Properties predicted by machine learning (not calculations).

SrTi2SnO6 [R32] by ML-HSE06 hybrid DFT => ε_∞ 5.55
SiS [Imma] by ML-HSE06 hybrid DFT => ε_∞ 5.61
GaAl3Te6 [P21] by ML-r2SCAN meta-GGA => electronic dielectric permittivity ε_el (r2SCAN meta-GGA) 7.31
Al6Sb4Te3 [Cc] by ML-r2SCAN meta-GGA => ε_∞ 8.9
Na4Se2S6 [C2/m] by ML-r2SCAN meta-GGA => ε_∞ 5.14
SrCa2F6 [P-31m] by ML-r2SCAN meta-GGA => electronic dielectric permittivity ε_el (r2SCAN meta-GGA) 2.02
Sr3InAs3 [Pnma] by ML-r²SCAN and r²SCAN+rVV10 => ε_∞ 8.9
C9H6BrClO [P21/c] by ML-r2SCAN meta-GGA => electronic dielectric permittivity ε_el (r2SCAN meta-GGA) 3.15